Estimated by a model fitted to DFT

Task: estimate the surrogate r²SCAN+rVV10 result for Sc(0001) bonded to Pd2Si(0001) (Fe2P type) (remark: this method has passed no lab check, and failed one on pairs that react).
Answer: ideal work of separation (W_sep) 3.8 J m-2

Task: estimate the surrogate r²SCAN+rVV10 result for Ru2B3(10-12) (P63/mmc) on IrGe(011) (Pnma).
Answer: separation work 3.4 J m-2

Task: estimate the surrogate r²SCAN+rVV10 result for Ba3P4(010) (Fdd2) on CdBr2(0001) (P63mc) [4H polytype].
Answer: separation work 0.4 J m-2

Task: estimate the surrogate r²SCAN+rVV10 result for Zr5Te4(110) (I4/m) on CuAl(10-1) (C2/m).
Answer: separation work 1.3 J m-2